Estimated by a model fitted to DFT

Compound & Space group & System & Functional & Result \\
\hline
WSe2 & - & As on interstitial sites in the +1 charge state, bulk 2H & ML-estimated r2SCAN & migration barrier 0.97 eV \\
GaAs & F-43m & migration of interstitial Ta, zinc-blende, charge 0 & ML-estimated HSE06 & rate-limiting migration barrier 1.58 eV \\
SiC & - & interstitial Re atom in charge state +3, 4H & ML-HSE06 & kinetic barrier to long-range diffusion 2.59 eV \\
TiO2 & - & Y_Ti + V_Ti complex in the -5 charge state, rutile & ML-estimated HSE06 & migration enthalpy 1.97 eV \\